These calculated values have been blurred a little, so none is exact.

What does approximate r²SCAN give for the double acceptor level (-1/-2) above E_v of the (B_Si + Mg_Si) complex in α-quartz silicon dioxide? about 2.37 eV.
For a system consisting of the (Al_Zr + Ga_Hf) complex in ordered Hf0.5Zr0.5O2 (Pc, an ordered alloy) (remark: the host may rearrange around Al_Zr–Ga_Hf(0)), the approximate HSE transition level (0/-2) above E_v is about 1.30 eV.
Our approximate r²SCAN estimate of the acceptor level (0/-1) above E_v for V_S in 2H-molybdenum(IV) sulfide is about 0.77 eV.
For a system consisting of the (Y_Hf + Y_Zr) complex in ordered Hf0.5Zr0.5O2 (Pc, an ordered alloy), the approximate PBE0 transition level (0/-2) above E_v is about 1.57 eV.
Modelling the (C_O + Ge_In) complex in c-indium sesquioxide (remark: the host may rearrange around C_O–Ge_In(+7); C_O–Ge_In(+7) may not be converged; the host may rearrange around C_O–Ge_In(+5); C_O–Ge_In(+5) may not be converged) with approximate r²SCAN, one finds that the transition level (+7/+5) above E_v is about 0.36 eV.
For reference, the approximate r²SCAN triple acceptor level (-2/-3) above E_v for the (C_Si + Ti_Si) complex in β-trisilicon tetranitride (P6_3/m) is about 5.05 eV.
[approximate PBE0] The double donor level (+2/+1) above E_v for the (F_O + Sr_Zr) complex in baddeleyite (zirconium oxide) (remark: the host may rearrange around F_O–Sr_Zr(+2); the host may rearrange around F_O–Sr_Zr(+1)) is 0.82 eV.
With approximate HSE, the transition level (0/-2) above E_v for the (La_Zr + Sc_Zr) complex in m-zirconium oxide (remark: the host may rearrange around La_Zr–Sc_Zr(0)) is about 1.83 eV.
Q: What is the approximate HSE triple donor level (+3/+2) above E_v for the (C_O + Nb_Hf) complex in monoclinic hafnium dioxide? A: about 2.3 eV.
When the (Y_Al + O_i) complex in sapphire (aluminium oxide) is treated with approximate r²SCAN, the double donor level (+2/+1) above E_v is about -0.5 eV.
Property: double acceptor level (-1/-2) above E_v; system: the (V_Ga + H_i) complex in ZB gallium(III) arsenide (remark: v_Ga–H_i can rearrange into a lower defect); approximate HSE value: 0.43 eV.
In the case of the (Ge_Al + V_N) complex in wurtzite aluminium nitride, the double donor level (+2/+1) above E_v from approximate HSE is about 2.65 eV.
Here the donor level (+1/0) above E_v for the (V_Ca + F_i) complex in α-calcium difluoride (remark: the host may rearrange around v_Ca–F_i(+1)) is given by approximate PBE0 as about 0.9 eV.
Next is the (Al_Si + Ni_i) complex in c-elemental silicon (remark: at or just beyond a band edge in HSE06), where approximate HSE puts the donor level (+1/0) above E_v at -0.42 eV.
For interstitial H next to interstitial O in α-Al2O3 (R-3c), the double donor level (+2/+1) above E_v expected from approximate r²SCAN is about -0.22 eV.
Q: What is the approximate PBE0 donor level (+1/0) above E_v for the (Y_Zr + V_O) complex in ordered Hf0.5Zr0.5O2 (Pc, an ordered alloy)? A: 4.74 eV.
We consider the (O_N + N_i) complex in w-aluminium nitride (remark: O_N–N_i(-2) has rearranged away from the named sites), for which the approximate HSE transition level (0/-2) above E_v is 3.47 eV.
